Y2TaC3 (P-3m1) by ML-r2SCAN meta-GGA → shear elastic modulus 120 GPa